{"formula": "a-Si₂₃.₉Ti₇.₈Mg₂.₄O₆₅.₉", "xc": "ML-r²SCAN+rVV10", "remark": "a learned potential made the glass", "energy of formation ΔE_f [eV/atom]": -3.03}
{"formula": "a-Zn₃₀.₄La₈.₃Al₇.₄O₅₃.₉", "xc": "ML-r²SCAN+rVV10", "remark": "a learned potential made the glass", "energy of formation ΔE_f [eV/atom]": -2.31}
{"formula": "a-Al₁₈.₁Zr₁₃.₉Sr₆.₆O₆₁.₅", "xc": "ML-r²SCAN+rVV10", "remark": "a learned potential made the glass", "energy of formation ΔE_f [eV/atom]": -3.42}
{"formula": "a-Al₂₄.₉Sr₁₀.₉Mg₇.₉O₅₆.₂", "xc": "ML-r²SCAN+rVV10", "remark": "a learned potential made the glass", "energy of formation ΔE_f [eV/atom]": -3.20}
{"formula": "glassy Sn0.47In0.39Zn0.14O1.67", "xc": "ML-r²SCAN+rVV10", "remark": "a learned potential made the glass", "energy of formation ΔE_f [eV/atom]": -1.74}
{"formula": "a-Mg₃₉.₁Ti₈O₄₈.₇N₄.₂", "xc": "ML-r²SCAN+rVV10", "remark": "a learned potential made the glass", "energy of formation ΔE_f [eV/atom]": -2.80}
{"formula": "a-SbTeS (atomic ratio Sb:Te:S = 36:42:22)", "xc": "ML-r²SCAN+rVV10", "remark": "a learned potential made the glass", "energy of formation ΔE_f [eV/atom]": -0.07}
{"formula": "a-ZnTeSe (atomic ratio Zn:Te:Se = 47:10:43)", "xc": "ML-r²SCAN+rVV10", "remark": "a learned potential made the glass", "energy of formation ΔE_f [eV/atom]": -0.61}
{"formula": "amorphous Si49Zr29Ta9Mo13", "xc": "ML-DFT (r2SCAN)", "remark": "a learned potential made the glass", "energy of formation ΔE_f [eV/atom]": -0.45}
{"formula": "a-Si₁₂La₁₂Ge₁₁.₃O₆₄.₇", "xc": "ML-r²SCAN+rVV10", "remark": "a learned potential made the glass", "energy of formation ΔE_f [eV/atom]": -2.87}
{"formula": "YNi metallic glass (atomic ratio Y:Ni = 64:36)", "xc": "ML-DFT (r2SCAN)", "remark": "a learned potential made the glass", "energy of formation ΔE_f [eV/atom]": -0.16}
{"formula": "amorphous Ti39Al36Ta25 oxide", "xc": "ML-r²SCAN+rVV10", "remark": "a learned potential made the glass", "energy of formation ΔE_f [eV/atom]": -3.19}
{"formula": "a-SbS (atomic ratio Sb:S = 42:58)", "xc": "ML-r²SCAN+rVV10", "remark": "a learned potential made the glass", "energy of formation ΔE_f [eV/atom]": -0.19}
{"formula": "TaWY metallic glass (atomic ratio Ta:W:Y = 52:34:14)", "xc": "ML-DFT (r2SCAN)", "remark": "a learned potential made the glass", "energy of formation ΔE_f [eV/atom]": 0.33}
{"formula": "FeTaSiB metallic glass (atomic ratio Fe:Ta:Si:B = 51:24:18:7)", "xc": "ML-DFT (r2SCAN)", "remark": "a learned potential made the glass", "energy of formation ΔE_f [eV/atom]": -0.07}
{"formula": "amorphous Mo88Cu7B5", "xc": "ML-DFT (r2SCAN)", "remark": "a learned potential made the glass", "energy of formation ΔE_f [eV/atom]": 0.30}